Task: estimate the ML-r²SCAN+rVV10 result for SiYAlON glass (29.8 at.% Si, 7.7 at.% Y, 1.2 at.% Al, 38 at.% O and 23.3 at.% N) (remark: a learned potential made the glass).
Answer: formation energy -2.37 eV/atom

Task: estimate the ML model of the study of adsorption in HSE06 (starting from r²SCAN's structures) result for the (010) surface of Gd3CuGe3 (Imm2).
Answer: adsorption energy E_ads of CO calculated with the HSE06 hybrid functional -1.11 eV

Task: estimate the ML-r²SCAN, from the Fermi surface result for La2Ni7 (P4/mmm).
Answer: ⟨ωp⟩ 2.53 eV

Task: estimate the ML-RPBE result for the (101) surface of CsIn3O5 (Pnma).
Answer: ΔE_H (RPBE) -0.37 eV

Task: estimate the ML-r²SCAN result for the (100) surface plane of Fr6GaAs2 (Ibam).
Answer: electron work function 1.84 eV

Task: estimate the ML-r²SCAN+rVV10 result for SiAlON glass (22.9 at.% Si, 15.3 at.% Al, 48.2 at.% O and 13.6 at.% N) (remark: a learned potential made the glass).
Answer: formation energy -2.56 eV/atom

Q: What does ML-r²SCAN+rVV10 give for Mg2In2S5 in bilayer form (remark: this method failed a lab check)?
A: The reversible work of separation per unit interface area is 0.325 J/m2.

Q: What does ML-r²SCAN+rVV10 with HSE06 band edges give for a SrTiO3(110) [Pm-3m]/Si3N4(10-10) [P63/m] heterostructure?
A: The valence band step from the substrate to the film is -1.58 eV.

Task: estimate the ML-r²SCAN result for a neutral Va_Au center in Hf4AuPN2 (P-6m2) (Au-rich limit).
Answer: defect formation energy 1.67 eV

Q: What does ML-r²SCAN give for the interchange of one Cu atom and one V atom in Ni2VCu (Fm-3m) (charge: 0)?
A: The ΔE for site exchange of a nearby atom pair is 0.13 eV.

Q: What does ML-r²SCAN give for Na3VAg3AsO8 (C2/m)?
A: The estimated band-gap energy is 1.45 eV.

Task: estimate the ML-HSE06 result for Sb-S-Se glass (30 at.% S and 26 at.% Se, balance Sb) (remark: a learned potential made the glass).
Answer: estimated Eg excluding tail states 1.97 eV

Task: estimate the ML-r²SCAN result for the (Bi_Ge + Ge_Bi) defect complex in eulytite-type Bi4Ge3O12 (charge: 0).
Answer: ΔE for site exchange of a nearby atom pair 2.57 eV

Q: What does ML-r²SCAN, quasi-harmonic to first order give for Sc2Mg7 (R-3m)?
A: The mean linear thermal expansion coefficient at 300 K from r2SCAN is 17.2 ×10⁻⁶ K⁻¹.

Task: estimate the ML-r²SCAN result for Zr5Si3 on GaP(110).
Answer: interfacial energy γ 0.16 J/m2

Task: estimate the ML-r²SCAN result for YZrAu2 (Amm2).
Answer: elastic shear modulus 30.9 GPa

Task: estimate the ML-r²SCAN result for the (110) surface plane of Zr2Fe2GeSiC (Cm).
Answer: CO adsorption energy (r2SCAN) -2.16 eV

Q: What does ML-r²SCAN+rVV10 give for Sr(111)/ZnWO4(010) (wolframite type) (remark: this method failed a lab check)?
A: The interfacial cleavage energy is 1.63 J/m2.

Task: estimate the ML-r²SCAN+rVV10 result for C3H7MgNO7 (P212121) (remark: without LO-TO splitting).
Answer: ω_max(Γ) 3608 cm⁻¹

Q: What does ML-r²SCAN+rVV10 give for a PdHg(111) [P4/mmm]/TiO2(100) [P42/mnm] stack (remark: this method failed a lab check)?
A: The work of separation (WoS) is 0.60 J/m2.

Q: What does ML-r²SCAN+rVV10 with HSE06 band edges give for Ca(001) on NaF(110) (rock salt structure)?
A: The electron barrier height is 1.12 eV.

Q: What does an ML model of a dielectric-dependent hybrid+SOC give for the junction between SrZrxHf1−xO3 (x = 0.5) and NaSbO3 on a (001) PrScO3 substrate (remark: this method failed a lab check)?
A: The conduction band step from the first layer to the second layer is -3.46 eV.

Task: estimate the ML-r²SCAN result for the interface between Mo2N and InAs(100).
Answer: interfacial energy γ 1.01 J/m2

Task: estimate the ML-HSE06 result for N on O's site in CaSiO3 (P21/c) (remark: further charges may be stable).
Answer: ε(0/-) − Ev 2.76 eV

Task: estimate the ML-HSE06 result for In4Ac3Cl12 (Cm).
Answer: estimated band-gap energy 1.69 eV

Q: What does ML-r²SCAN+rVV10 give for C7H4CoO2S (C2/c)?
A: The average electron effective mass is 8.6 m_0.

Q: What does ML-r²SCAN, quasi-harmonic to first order give for Mn2Ge3 (P4/mmm)?
A: The mean linear thermal expansion coefficient at 300 K from r2SCAN is 19.0 ×10⁻⁶ K⁻¹.

Task: estimate the ML-r²SCAN+rVV10 with HSE06 band edges result for a SrIn2P2(0001) [P63/mmc]/HfO2(001) [P42/nmc] heterostructure.
Answer: valence band step from the substrate to the film 4.44 eV

Q: What does an ML model of an optimally tuned hybrid with spin-orbit coupling give for Cd4Nb2S9 (P-3c1)?
A: The estimated band-gap energy is 1.41 eV.

Task: estimate the ML-r²SCAN+rVV10 with HSE06 band edges result for RuAl(110)/Ca-terminated CaSnO3(010) (orthorhombic perovskite type).
Answer: electron barrier height 0.41 eV

Q: What does ML-r²SCAN+rVV10 with HSE06 band edges give for a Ti3C2Cl2 contact to 1L-HfSe2 (remark: this method failed a lab check)?
A: The electron barrier height is 0.23 eV.

Q: What does ML-r²SCAN+U give for Mn8Zn3Co12O40 (Imma)?
A: The elastic shear modulus is 93 GPa.